Estimates, from a fitted model

Table. ML-estimated index n.
La0.4Pb0.6TiO3: 2.49
CdZrSe3 (P31c): 3.29
NaEu2ClO6: 1.82
AgK3H6: 1.67
Mn2Cs2S3O12: 1.58
Ba0.31Sr0.31Ca0.304Zn0.076F2: 1.47
H8PtN2F6: 1.53
Al2Mg2CaN4: 2.17